{"compound": "NaVF6", "space_group": "R-3m", "system": "F vacancy", "method": "ML-DD-RSH-CAM", "remark": "further charges may be stable", "E(+1/0) - E_VBM [eV]": 4.75}
{"compound": "cubic cesium potassium aluminum bromide (Cs2KAlBr6)", "space_group": "Fm-3m, No. 225", "method": "ML-r²SCAN+rVV10", "ΔEf [eV/atom]": -1.77}
{"compound": "BeZnSi2P4", "space_group": "I-4", "system": "Ti on Si's site", "method": "ML-r²SCAN with HSE06 band edges", "remark": "further charges may be stable", "acceptor ionization energy (0/−1) [eV]": 1.55}
{"compound": "CeNi4Zn", "space_group": "P-6m2", "method": "ML-r²SCAN+rVV10", "G [GPa]": 67}
{"compound": "tetragonal potassium manganese vanadium oxide (K2MnV2O7)", "space_group": "P-421m, No. 113", "system": "(0 0 1) slab, from the bulk band edges", "method": "ML-r²SCAN+U", "ionization potential [eV]": 3.50}
{"compound": "Mo3W", "space_group": "Immm", "system": "Mo and W on each other's sites, charge: 0", "method": "ML-r2SCAN", "total energy change on exchanging the positions of two nearby atoms [eV]": -0.01}
{"compound": "hexagonal intermetallic Hf2Ga(10-11) slab", "space_group": "P63/mmc, No. 194", "method": "ML-r2SCAN", "electron work function [eV]": 3.81}
{"compound": "Zr9Sc9Ni6Ru2Pt3Rh2", "space_group": "P1", "method": "ML-r2SCAN", "G [GPa]": 43.1}
{"compound": "cubic scandium iridium antimonide (ScIr2Sb)", "space_group": "Fm-3m, No. 225", "system": "(1 1 0) slab", "method": "ML-RPBE", "RPBE Ead(COOH) [eV]": -1.07}
{"compound": "Nb5Si3 on AlP(001)", "method": "ML-r2SCAN", "specific interfacial energy [J/m2]": 1.36}
{"compound": "triclinic C11H17Br2InN4OS", "space_group": "P-1, No. 2", "method": "ML-r²SCAN+rVV10", "G [GPa]": 5.4}
{"compound": "orthorhombic BLaO4", "space_group": "Cmcm, No. 63", "system": "La–O exchange defect, charge: 0", "method": "ML-r2SCAN", "total energy change on exchanging the positions of two nearby atoms [eV]": 7.35}
{"compound": "monoclinic intermetallic Li3YAu12", "space_group": "C2/m, No. 12", "method": "ML-r2SCAN", "Drude plasma frequency [eV]": 5.19}
{"compound": "a-Te0.78Bi0.14Al0.05S0.03", "method": "ML-r²SCAN+rVV10", "remark": "a learned potential made the glass", "Young's modulus (Y) [GPa]": 20.3}
{"compound": "orthorhombic N3NbO2ScTa", "space_group": "Cmc21, No. 36", "method": "ML-r2SCAN", "electron effective mass [m0]": 0.92}
{"compound": "Ga(010)/corundum-structured Al2O3(01−12) interface", "method": "ML-r²SCAN+rVV10", "remark": "this method failed a lab check", "interfacial cleavage energy [J/m2]": 0.86}
{"compound": "BSeF", "space_group": "C2/m", "method": "ML-r²SCAN+rVV10", "effective mass of a hole (m*h) [m0]": 0.58}
{"compound": "ScTi2N3", "space_group": "Cmmm", "system": "(110) surface", "method": "ML-r2SCAN", "electron work function [eV]": 2.99}
{"compound": "Rh2AgSn2", "space_group": "P4/mbm", "method": "ML-PBEsol", "G [GPa]": 47.4}
{"compound": "a-Ge0.44Te0.32Al0.19As0.05", "method": "ML-r²SCAN with HSE06's shift", "remark": "a learned potential made the glass; this method failed a lab check", "predicted optical gap E_opt from Tauc extrapolation [eV]": 0.76}
{"compound": "Hf3Mo on amorphous ZrO2 with 2 O/nm² between them", "method": "ML-r2SCAN", "remark": "a learned potential made the glass", "rigid work of separation [J/m2]": 4.17}
{"compound": "tetragonal CoPt(100)/orthorhombic PdSe2(001) interface", "method": "ML-r²SCAN+rVV10 with HSE06 band edges", "remark": "this method failed a lab check", "n-type Schottky barrier height [eV]": 0.31}
{"compound": "Mn3FeCo2Sn3", "space_group": "P-3m1", "method": "ML-r2SCAN", "remark": "without LO-TO splitting", "ω_max(Γ) [cm⁻¹]": 252}
{"compound": "amorphous Zn51Sn30Ga11Ge8 oxide", "method": "ML-r²SCAN+rVV10", "remark": "a learned potential made the glass", "density [g cm⁻³]": 5.87}